Surrogate-model predictions

Formula	Space group	Case	Functional	Result
α-quartz SiO2	P3221	complex of a carbon atom occupying an oxygen site and yttrium substituting for silicon	estimated HSE06	fixed-charge binding energy for C_O(-2) + Y_Si(-1) → C_O–Y_Si(-3) -1.16 eV
β-Si3N4	-	nearest-neighbor pair of a Sn_Si substitution and C substituting for Si	ML-HSE06	Fermi-level-dependent binding energy at the valence band's top 0.6 eV
Hf0.5Zr0.5O2 in hafnia's polar orthorhombic form, with Hf and Zr in alternate (001) planes	-	Na on Zr's site next to interstitial K	ML-predicted HSE06	binding energy with the Fermi level at mid-gap 1.1 eV
sapphire (Al2O3)	-	Li on Al's site next to interstitial Fe	ML-HSE06	reaction energy gain for Li_Al(-1) + Fe_i(+3) → Li_Al–Fe_i(+2) 2.72 eV
m-HfO2	-	F interstitial next to As at a site normally held by Hf	surrogate HSE06	pair binding energy at total charge -4 -0.21 eV
4H-SiC	-	Al replacing a C atom paired with N replacing a C atom	ML-predicted HSE06	binding energy (positive if they attract) (between neutral defects) 2.56 eV
β-Ga2O3	C2/m	rhenium at a gallium site paired with an extra, interstitial lithium atom	ML-predicted HSE06	binding energy (positive if they attract) (Re_Ga(0) + Li_i(+1) → Re_Ga–Li_i(+1)) 0.1 eV
SiGe, ordered as zinc blende (the real alloy is random)	-	C substituting for Ge in the first coordination shell of the B_Ge substitutional defect	ML-estimated HSE06	energy gain upon B_Ge(-1) + C_Ge(0) → B_Ge–C_Ge(-1) -0.27 eV
wurtzite GaN	P63mc	interstitial Be beside the Ga vacancy	ML-HSE06	neutral-state association energy 7.86 eV
rutile GeO2	P42/mnm	1NN complex of an interstitial N atom with a single Ba atom replacing Ge	ML-HSE06	reaction energy gain for Ba_Ge(+1) + N_i(+2) → Ba_Ge–N_i(+3) 1.24 eV
diamond (C)	-	nearest-neighbour configuration of Cl substituting for C and a single Cr interstitial	ML-predicted HSE06	binding energy (Fermi level at the conduction band's bottom) 4.76 eV
zinc-blende GaAs	F-43m	single Ga atom replacing As adjacent to one C atom in place of a host As atom	ML-estimated HSE06	binding energy (Fermi level at the conduction band's bottom) -0.47 eV